Machine-learning estimates, not calculations

estimated r²SCAN+rVV10 gives a ScB2(10-11)/ScPt(110) stack an interface separation energy of 3.33 J/m2.
estimated r²SCAN+rVV10 gives a Ni3C(01-12)/hexagonal GaN(10-10) stack (remark: this method failed a lab check: work of separation) an interface separation energy of 2.54 J/m2.
estimated r²SCAN+rVV10 predicts that P63/mmc Ti(0001) on Pm-3m PrHg(111) has an interface separation energy of 2.53 J/m2.
estimated r²SCAN+rVV10 predicts that a Pd(110)/RbAu(110) stack (remark: this method failed a lab check: work of separation) has an interface separation energy of 1.8 J/m2.